These calculated values have been blurred a little, so none is exact

approximate HSE06 gives a tungsten–fluorine defect pair (W_{Hf}–F_{O}) in ordered Hf0.5Zr0.5O2 (Pc) (ordered mixed crystal) a complex binding energy (F_{O}^• + W_{Hf}^× ⇌ (F_{O}-W_{Hf})^•, positive = bound) of -0.15 eV.
approximate HSE06 predicts that an oxygen–tungsten defect pair (O_{i}–W_{In}) in bixbyite In2O3 has a complex binding energy (neutral pair from neutral constituents, positive = bound) of 4.06 eV.
approximate HSE06 predicts that a gallium–gallium defect pair (Ga_{Sn}–Ga_{Sn}) in rutile SnO2 (P42/mnm) has a complex binding energy (Ga_{Sn}^× + Ga_{Sn}^× ⇌ (Ga_{Sn}-Ga_{Sn})^×, positive = bound) of 0 eV.
approximate r2SCAN predicts that diffusion of titanium-site aluminum via titanium vacancies in TiO2 (I41/amd) (anatase, -5 charge state) (remark: The guest and the vacancy have formal charges of one sign, so they may repel, and be kept together only by the definition) has a migration barrier in the (1 0 -1) plane of 2.64 eV.
approximate HSE06 predicts that As_{i} diffusion in LiTaO3 (R3c) (rhombohedral, +5 charge state) (remark: The lowest form's or the saddle's largest moves, in the smaller cell and then in HSE06, add up to over 0.8 Å, so HSE06's value is less sure) has a migration barrier for 3D diffusion of 2.8 eV.
approximate HSE06 gives a chlorine–tin defect pair (Cl_{i}–Sn_{Si}) in diamond cubic Si (remark: at or just beyond a band edge in HSE06) a charge-state transition level (0/−1) referenced to the VBM of 1.75 eV.
approximate HSE06 predicts that a vacancy–chlorine defect pair (V_{O}–Cl_{O}) in cuprite (Cu2O) has a charge-state transition level (+1/0) referenced to the VBM of 1.36 eV.
approximate HSE06 gives an iron–carbon defect pair (Fe_{Ga}–C_{O}) in monoclinic Ga2O3 a complex binding energy (C_{O}′ + Fe_{Ga}^× ⇌ (C_{O}-Fe_{Ga})′, positive = bound) of -0.04 eV.
approximate HSE06 predicts that B on Si's site next to interstitial K in α-quartz SiO2 (P3221) has a charge-state transition level (+1/0) under the CBM of 6.57 eV.
approximate HSE06 predicts that a sulfur–boron defect pair (S_{C}–B_{Si}) in 4H-SiC has a complex binding energy (Fermi level in the middle of the gap, positive = bound) of 2.4 eV.
approximate HSE06 predicts that a vacancy–niobium defect pair (V_{O}–Nb_{Hf}) in baddeleyite-type HfO2 has a complex binding energy (Nb_{Hf}^• + V_{O}^•• ⇌ (Nb_{Hf}-V_{O})^•••, positive = bound) of -0.42 eV.
approximate HSE06 gives a hafnium–fluorine defect pair (Hf_{Al}–F_{O}) in α-Al2O3 a complex binding energy (F_{O}′ + Hf_{Al}′ ⇌ (F_{O}-Hf_{Al})′′, positive = bound) of 2.44 eV.
approximate HSE06 gives a vacancy–tin defect pair (V_{In}–Sn_{In}) in zincblende InP (remark: Sn_In–v_In(0) can rearrange into a lower defect; Sn_In–v_In can rearrange into a lower defect) a charge-state transition level (0/−1) referenced to the VBM of 0.51 eV.
approximate r2SCAN predicts that Ta migration by the interstitial mechanism in Si3N4 (P63/m) (β-phase, charge +2, unpaired electrons: 3) has a migration barrier along [0 0 1] of 1.82 eV.
approximate HSE06 gives a selenium–nitrogen defect pair (Se_{S}–N_{S}) in molybdenite (MoS2) (P63/mmc) a complex binding energy (N_{S}^× + Se_{S}^× ⇌ (N_{S}-Se_{S})^×, positive = bound) of -0.1 eV.
approximate HSE06 gives C on Ga's site next to interstitial F in wurtzite GaN (P63mc) (remark: C_Ga–F_i can rearrange into a lower defect) a charge-state transition level (+1/0) referenced to the VBM of 0.82 eV.
approximate r2SCAN predicts that Ni migration by the vacancy mechanism in ZrN (Fm-3m) (rock-salt, on Zr's site, paired with a vacancy of Zr) has a migration barrier for 3D diffusion of 2.72 eV.
approximate HSE06 gives a fluorine–boron defect pair (F_{i}–B_{Si}) in zincblende Si0.5Ge0.5 (F-43m) (ordered mixed crystal) (remark: B_Si–F_i(0) can rearrange into a lower defect; B_Si–F_i can rearrange into a lower defect) a charge-state transition level (0/−2) referenced to the VBM of 1.24 eV.
approximate HSE06 predicts that an indium–copper defect pair (In_{Ga}–Cu_{Ga}) in zincblende GaAs (F-43m) has a complex binding energy (Fermi level at the conduction band minimum, positive = bound) of 0.17 eV.
approximate HSE06 predicts that an yttrium–hafnium defect pair (Y_{Al}–Hf_{Al}) in w-AlN has a complex binding energy (Hf_{Al}^× + Y_{Al}^× ⇌ (Hf_{Al}-Y_{Al})^×, positive = bound) of 0.09 eV.
approximate HSE06 gives a fluorine–niobium defect pair (F_{i}–Nb_{Zr}) in baddeleyite (ZrO2) (remark: Nb_Zr–F_i can rearrange into a lower defect) a charge-state transition level (+1/0) referenced to the VBM of 0.67 eV.
approximate HSE06 gives a vacancy–lanthanum defect pair (V_{Ca}–La_{Ca}) in fluorite CaF2 (remark: the host may rearrange around La_Ca–v_Ca(+1)) a charge-state transition level (+1/0) referenced to the VBM of 1.66 eV.
approximate HSE06 predicts that a hydrogen–nitrogen defect pair (H_{i}–N_{O}) in rhombohedral LaAlO3 has a complex binding energy (N_{O}^••• + H_{i}^• ⇌ (N_{O}-H_{i})^••••, positive = bound) of -0.68 eV.
approximate HSE06 gives a vacancy–silicon defect pair (V_{Al}–Si_{Al}) in zincblende AlAs (remark: Si_Al–v_Al can rearrange into a lower defect) a charge-state transition level (−1/−2) referenced to the VBM of 1.41 eV.